Values estimated by a neural network for possibly hypothetical materials (not calculations).

Calculations on glassy germanium-nitrogen-tellurium (29 at.% Ge, 11 at.% N and 60 at.% Te) with ML-r2SCAN (remark: a learned potential made the glass) yield a low-frequency dielectric constant of 25.

With ML-r2SCAN, we obtain for amorphous In82Ta18 oxide (remark: a learned potential made the glass) a low-frequency dielectric constant of 18.

Calculations on glassy Hf-Si-B-O (cation ratio Hf:Si:B = 66:22:12) with ML-r2SCAN (remark: a learned potential made the glass) yield a low-frequency dielectric constant of 13.

With ML-r2SCAN, we obtain for amorphous Si21S41Te38 (remark: a learned potential made the glass) a low-frequency dielectric constant of 11.

Calculations on glassy P31Ba2.3O40N26.6 with ML-r2SCAN (remark: a learned potential made the glass) yield a low-frequency dielectric constant of 6.6.

With ML-r2SCAN, we obtain for glassy germanium-selenium-sulfur (12 at.% Ge, 31 at.% Se and 57 at.% S) (remark: a learned potential made the glass) a low-frequency dielectric constant of 5.8.

With ML-r2SCAN, we obtain for glassy magnesium-tellurium-selenium (27 at.% Mg, 53 at.% Te and 20 at.% Se) (remark: a learned potential made the glass) a low-frequency dielectric constant of 20.

With ML-r2SCAN, we obtain for glassy (Zr0.93Te0.07)O2 (remark: a learned potential made the glass) a low-frequency dielectric constant of 24.

With ML-r2SCAN, we obtain for glassy Ba-Si-O (cation ratio Ba:Si = 54:46) (remark: a learned potential made the glass) a low-frequency dielectric constant of 11.

Calculations on amorphous Sn71In21Ba8 oxide with ML-r2SCAN (remark: a learned potential made the glass) yield a low-frequency dielectric constant of 15.

With ML-r2SCAN, we obtain for glassy Te29.2Al3.8Ba3La1.9O46.6N15.5 (remark: a learned potential made the glass) a low-frequency dielectric constant of 19.

With ML-r2SCAN, we obtain for glassy Al/Si-doped SnO2 (20 cation % Al and 3 cation % Si) (remark: a learned potential made the glass) a low-frequency dielectric constant of 13.